La₃Cd₃Tc₂Ni₃P₈ [Pm, No. 6] / ML-DFT (r2SCAN) / cohesive energy E_c 4.5 eV/atom
EuC₂O₂N₂ [R3c, No. 161] / ML-DFT (r2SCAN) / hole effective mass in the ab plane 48 m_0
Cr2Ru3N [P-6m2] / ML-DFT (r2SCAN) / abs(P(E_F)) 0 %
Ca₂Mn₇Re₂C₄ [P4̄m2, No. 115] / ML-DFT (r2SCAN) / absorptive part ε_2 of the complex permittivity for 633 nm light 19
IrOBr₂ [P2₁3, No. 198] / ML-r2SCAN+rVV10 / magnetization 0.05 T
Cd₂SnSiAs₄ [I4̄, No. 82], vacancy on the Sn sublattice (V(Sn)) / ML-hybrid DFT (HSE06) (remark: further charges may be stable) / donor level (+1/0) below E_c 0.4 eV
GdY₂Al₁₂Mo₂Ru₄ [I4/mmm, No. 139] / ML-DFT (r2SCAN) / K 134 GPa
NiAuF₆ [C2/m, No. 12] / ML-r2SCAN+U+rVV10 shifted to the HSE06 gap / optical birefringence (λ → ∞) 0.4
LiSiB₆ [Cmce, No. 64] / ML-DFT (r2SCAN) / net spin moment 0.00 Bohr magnetons per atom
BaSrYb₄Si₄ [Im3̄m, No. 229] / ML-DFT (r2SCAN) / ε_1 at 633 nm 7
HfZr₂NiCu₂Ga₃ [Amm2, No. 38] / ML-DFT (r2SCAN) / RMS Fermi velocity 3.2 ×10⁵ m/s
SiAuZn₂ [Pmmm, No. 47] / ML-DFT (r2SCAN) / mean acoustic wave velocity 2.0 km/s
SrSnSiO₅ [C2/c, No. 15] / ML-DFT (r2SCAN) / electron Fröhlich coupling constant 2.5
InF₃ (indium fluoride) [P6₃/m, No. 176], at a temperature of 300 K / ML-DFT (r2SCAN) / lattice thermal conductivity at a grain size of 100 nm 3.0 W m⁻¹ K⁻¹
amorphous Sb14In13Se45Te28 / ML-r2SCAN+rVV10 (remark: a learned potential made the glass) / average coordination number Z 3
La6SbAs5 [C2/m] / ML-r2SCAN+rVV10 / ε_1 at 633 nm 8